{"compound": "mercury hafnium fluoride (Hg2HfF8)", "space_group": "Pnma, #62", "method": "ML-r2SCAN", "effective hole mass [m0]": 5.5}
{"compound": "Zr/AlGaN2 (000-1) Schottky contact", "method": "ML-r2SCAN with HSE06 band edges", "remark": "this method failed a lab check", "Φ_Bn [eV]": 0.93}
{"compound": "amorphous Si16B25N36H23 (2.801 g/cm3)", "method": "ML-r2SCAN+rVV10", "remark": "a learned potential made the glass", "formation energy [eV atom⁻¹]": -0.60}
{"compound": "C20H24N4O6", "space_group": "P-1, #2", "method": "ML-r2SCAN+rVV10", "effective hole mass [m0]": 8.4}
{"compound": "Na2Sr10Ni7Sn8Ir2", "space_group": "Pmmm, #47", "method": "ML-r2SCAN", "ΔE_f [eV atom⁻¹]": -0.44}
{"compound": "amorphous As35Sb30Se35", "method": "ML-HSE06", "remark": "a learned potential made the glass", "predicted bandgap without tail states [eV]": 1.60}
{"compound": "NbOBr2", "space_group": "C2, #5", "method": "ML-HSE06", "optical permittivity ε_opt": 5.22}
{"compound": "ZnS (10-10) [P63mc] [4H polytype] on top of ScB2 (11-20) [P6/mmm], lattice match 4", "method": "ML-r2SCAN+rVV10", "remark": "this method failed a lab check", "separation work [J m⁻²]": 1.75}
{"compound": "a-Y0.9Si0.1O1.55 on top of GaSb", "method": "ML-r2SCAN with hybrid band edges", "remark": "a learned potential made the glass; this method failed a lab check", "electron injection barrier [eV]": 2.27}
{"compound": "CuAu2S4", "space_group": "Fd-3m", "system": "(100) surface", "method": "an ML model of the study of adsorption in HSE06+D4 (starting from r2SCAN's structures)", "CO adsorption energy (HSE06+D4) [eV]": -0.53}
{"compound": "CuInZrSe2S", "space_group": "Cmcm", "system": "(010) surface", "method": "ML-r2SCAN", "surface energy σ [J m⁻²]": 0.15}
{"compound": "amorphous P24Sb12Zn13S51", "method": "ML-r2SCAN+rVV10", "remark": "a learned potential made the glass", "density ρ [g/cm^3]": 3.18}
{"compound": "AlPO4 (131)", "space_group": "F222, #22", "system": "from the bulk band edges", "method": "ML-HSE06", "E_vac − E_VBM [eV]": 9.96}
{"compound": "Sr3OsO7", "space_group": "P4/mbm", "method": "ML-r2SCAN+D4", "predicted band-gap energy [eV]": 0.37}
{"compound": "ZnSb (010) [Pbca] covered by MoO2 (10-1) [P21/c]", "method": "ML-r2SCAN+rVV10 with HSE06 band edges", "remark": "this method failed a lab check", "Φ_Bn [eV]": 0.62}
{"compound": "hafnium molybdenum oxide (HfMoO4)", "space_group": "P2/c, #13", "method": "ML-r2SCAN+U", "rigidity modulus [GPa]": 85}